ML estimates for materials that may not exist (not first-principles results)

Crystal	Space group	System	Functional	Remark	Result
film of PdGa on GaSb(001)	-	-	ML-DFT-r2SCAN	-	interface energy 0.76 J/m²
amorphous Si84P11Y5 oxide	-	-	ML-r2SCAN with HSE06's shift	a learned potential made the glass; this method failed a lab check	estimated Tauc gap 7.19 eV
In0.0625Al0.9375P/Al0.6875Ga0.3125As heterojunction, strained to Sn (110)	-	-	ML-HSE06 + SOC	this method failed a lab check	electron barrier from the first layer into the second 0.24 eV
cubic HfB12(100)/cubic Ge(111) junction	-	-	ML-r2SCAN+rVV10	this method failed a lab check	work of separation 2.23 J/m²
a-Fe54Si18Hf28	-	-	ML-DFT-r2SCAN	a learned potential made the glass; the modulus is about 15% above a fully relaxed glass's	Young's modulus 137 GPa
SrHfNb2As2O13	Pnma	-	ML-DD-r2SCANH with spin-orbit coupling	-	estimated band gap 6.16 eV
a-Hf82C18 (2.253 g/cm3)	-	-	ML-r2SCAN+rVV10	a learned potential made the glass	Young's modulus 115 GPa
TeAs2Au3Se3	P4_2/mmc	-	ML-r2SCAN+rVV10	-	formation energy 0.03 eV/atom
(Nb,Zr)O_x-inserted amorphous SiO2/HfO2 (inserted cations: 50% Nb, 50% Zr)	-	-	ML-DFT-r2SCAN	a learned potential made the glass; this method failed a lab check; the HfO2 is largely crystalline	threshold shift -0.114 V
Mn in the Mo matrix (T = 750 K)	-	-	ML-DFT-r2SCAN	-	free energy of segregation to grain boundaries -0.38 eV
PaCuC2	P4/nmm	-	ML-DFT-PBEsol	-	estimated band gap 0.00 eV
Ag3Ga2P3	P1	-	ML-DFT-HSE06	-	estimated band gap 0.43 eV
Cr4RhIr7	P-1	neutral vacancy on the Ir sublattice, Ir-rich chemical potentials	ML-DFT-r2SCAN	-	formation energy 2.16 eV
Sr3Er2O5Br2	I4/mmm	-	ML-DFT-r2SCAN	-	static dielectric constant 20.5
ScCu3Mo4O12	Im-3	neutral vacancy on the Cu sublattice, Cu-rich chemical potentials	ML-DFT-r2SCAN	-	formation energy 0.45 eV
amorphous Co70Ti23La7 oxide	-	-	ML-r2SCAN with HSE06's shift	a learned potential made the glass; this method failed a lab check	estimated Tauc gap 3.88 eV
RbCdRuCl6	C2	-	ML-DFT-HSE06	-	estimated band gap 2.06 eV
Hf0.9Al0.1O1.95/GaAs	-	-	ML-r2SCAN with hybrid band edges	a learned potential made the glass; this method failed a lab check	electron barrier 2.13 eV
BaAl(SbO3)F2	P-62c	Be-for-Sb substitution, at the defect's most favorable μ limit	ML-r2SCAN with HSE06 band edges	further charges may be stable	formation energy with Fermi level in mid gap 1.87 eV
LiPtSe	F-43m	-	ML-r2SCAN+rVV10	-	shear modulus 15.8 GPa
Y8C3N2	C2/m	(110) surface plane	ML-DFT-r2SCAN	-	surface energy 1.19 J/m2
BaAg2Si2	P4/nmm	-	ML-r2SCAN, quasi-harmonic to first order	-	mean linear thermal expansion at 300 K by r2SCAN 17.7 10⁻⁶/K
fcc Pt(100)/orthorhombic BaZnOS(010) junction	-	-	ML-r2SCAN+rVV10	this method failed a lab check	work of separation 1.58 J/m²
BL ScHI	-	-	ML-r2SCAN+rVV10	this method failed a lab check	work of separation 0.246 J/m²